# A fitted model's guesses for real and hypothetical materials (not simulated directly)

crystal & symmetry & system & functional & result \\
\hline
BaCu12Sn2P30 & P1, #1 & at a temperature of 300 K & ML-r²SCAN & phonon thermal conductivity parallel to c 2.12 W m-1 K-1 \\
VWO6 & P-6m2, #187 & - & ML-r²SCAN & volume 13.5 Å³/atom \\